Values estimated by a neural network for possibly hypothetical materials (not simulated directly)

BaHg2As2 [I41/amd], at 300 K by ML-r2SCAN+rVV10 -> isotopically pure lattice thermal conductivity 1.36 W/(m K)
Mg0.54Zr0.46O0.449N0.674 glass by ML-DFT (r2SCAN) (remark: a learned potential made the glass) -> static dielectric constant 20.4